These calculated values have been blurred a little, so none is exact

Formula, Symmetry, System, Functional, Remark, Association energy for Ba_Hf^{+} + Ca_Hf^{0} ⇌ (Ba_Hf–Ca_Hf)^{+} (> 0 is attractive) [eV]
monoclinic hafnium oxide, #14, Ca on the Hf site adjacent to Ba on the Hf site (Ca_Hf–Ba_Hf), approximate HSE, the host may rearrange around Ba_Hf–Ca_Hf(+1); a lower state of Ba_Hf–Ca_Hf(+1) may be missing; the host may rearrange around Ba_Hf(+1); a lower state of Ba_Hf(+1) may be missing; the host may rearrange around Ca_Hf(0), 1.65